Machine-learning estimates, not calculations

formula, method, remark, result
Sn(101) on a V₃Ge(111) substrate, ML-r2SCAN+rVV10, -, work of separation (WoS) 3 J m-2
P63/mmc Pm(0001) on Pmmn Ag3Sn(001), ML-r2SCAN+rVV10, -, work of separation (WoS) 2.41 J m-2
ZrRh₃(100) on an Ag(111) substrate, ML-r2SCAN+rVV10, -, work of separation (WoS) 2.94 J m-2
Ce(001)/YTaO₄(1̄11), ML-r2SCAN+rVV10, this method failed a lab check: a work of adhesion's change between two substrates, interfacial cleavage energy 1.47 J m-2
PtSb(101̄0) on a LaMg(110) substrate, ML-r2SCAN+rVV10, -, work of separation (WoS) 2.59 J m-2
Fm-3m MgO(100) on Fm-3m SrO(100), ML-r2SCAN+rVV10, -, work of separation (WoS) 0.51 J m-2
Ta(110) on MoB2(01−12) (rhombohedral MoB2 structure), ML-r2SCAN+rVV10, "this method has passed no lab check, and failed one on pairs that react", interfacial cleavage energy 5.16 J m-2
FeAl₃Si₂(001) on an YSe(100) substrate, ML-r2SCAN+rVV10, -, work of separation (WoS) 1.81 J m-2
Pm-3m VRh3(100) on R-3m NaInSe2(10-11), ML-r2SCAN+rVV10, this method failed a lab check: work of separation, work of separation (WoS) 2.36 J m-2
Pt₂Si₃(0001) on a Co₂MnSi(110) substrate, ML-r2SCAN+rVV10, -, work of separation (WoS) 3.04 J m-2
Immm Nb3B4(001) on I4/mmm MoSi2(001), ML-r2SCAN+rVV10, -, work of separation (WoS) 4.81 J m-2
I4/mmm La2BiO2(101) on I4/mmm WSi2(110), ML-r2SCAN+rVV10, -, work of separation (WoS) 1.55 J m-2
Cu(111) on Y2Si2O7(110) (thortveitite structure), ML-r2SCAN+rVV10, this method failed a lab check: a work of adhesion's change between two substrates, interfacial cleavage energy 0.96 J m-2
PtCoO₂(0001) on a MnF₂(101) substrate, ML-r2SCAN+rVV10, this method failed a lab check: work of separation, work of separation (WoS) 2.13 J m-2
YPd₃(111) on a Cu(111) substrate, ML-r2SCAN+rVV10, -, work of separation (WoS) 3.1 J m-2
TaRuSb(110) on a Cs₂ZrCl₆(110) substrate, ML-r2SCAN+rVV10, -, work of separation (WoS) 0.47 J m-2
Pd(001)/KCl(001), ML-r2SCAN+rVV10, this method failed a lab check: a work of adhesion's change between two substrates, interfacial cleavage energy 0.56 J m-2
B₁₃C₂(011̄5) on a Hf(0001) substrate, ML-r2SCAN+rVV10, -, work of separation (WoS) 4.98 J m-2
Fe₃Al₂Si₄(001) on a RbHoS₂(0001) substrate, ML-r2SCAN+rVV10, this method failed a lab check: work of separation, work of separation (WoS) 0.35 J m-2
TiRu(100) on a Mg₂Ge(110) substrate, ML-r2SCAN+rVV10, this method failed a lab check: work of separation, work of separation (WoS) 2.9 J m-2
P63mc CdS(10-10) on P42/ncm AuBr(001), ML-r2SCAN+rVV10, -, work of separation (WoS) 0.24 J m-2
Pm-3m HoHg(110) on P-62m Pd2Si(10-10), ML-r2SCAN+rVV10, -, work of separation (WoS) 2.82 J m-2
AcH₂(111) on a Zr₅Si₃(0001) substrate, ML-r2SCAN+rVV10, -, work of separation (WoS) 1.9 J m-2
LaOF(001) on an YSF(0001) substrate, ML-r2SCAN+rVV10, -, work of separation (WoS) 1.49 J m-2
Na₂S(111) on a SrAgP(101̄0) substrate, ML-r2SCAN+rVV10, -, work of separation (WoS) 0.54 J m-2
Fd-3m YRh2(100) on C2/m Ni3Sn4(100), ML-r2SCAN+rVV10, -, work of separation (WoS) 3.78 J m-2
YMg(110) on a rhombohedral Ga₂O₃(011̄2) substrate, ML-r2SCAN+rVV10, this method failed a lab check: work of separation, work of separation (WoS) 2.67 J m-2
Im-3m Ta(110) on P4/nmm BaHBr(001), ML-r2SCAN+rVV10, this method failed a lab check: work of separation, work of separation (WoS) 0.62 J m-2
Mo(100) on a HfRu(111) substrate, ML-r2SCAN+rVV10, -, work of separation (WoS) 4.88 J m-2
Ti₂GaN(0001) on a La₂O₂Te(103) substrate, ML-r2SCAN+rVV10, this method failed a lab check: work of separation, work of separation (WoS) 1.82 J m-2
HfS₃(001) on a KAgO(101) substrate, ML-r2SCAN+rVV10, -, work of separation (WoS) 0.29 J m-2
ZrRh₃(110) on a RuSi(110) substrate, ML-r2SCAN+rVV10, this method failed a lab check: work of separation, work of separation (WoS) 4.67 J m-2